Crystal & Space group & Method & Electron effective mass [electron masses] \\
\hline
BaCaSn$_{2}$Te$_{4}$ & Pmmn & ML-r2SCAN+rVV10 & 0.24 \\
Na$_{5}$FeH$_{8}$ & Cmmm & ML-r²SCAN & 5 \\
Bi2ZnZrO6 & Cc & ML-r2SCAN+rVV10 & 0.6 \\
KCaThAl$_{2}$SbBr$_{12}$ & Fm-3m & ML-r2SCAN+rVV10 & 5 \\
silver aluminum telluride & R3m & ML-r2SCAN+rVV10 & 0.16 \\
CsYbBr$_{3}$ & Pm-3m & ML-r2SCAN+rVV10 & 0.3 \\
NaLu$_{2}$CuS$_{4}$ & Cmcm & ML-r²SCAN & 0.6 \\
YVNi$_{2}$Sn$_{2}$ & Pmn2$_{1}$ & ML-r²SCAN & 1.3 \\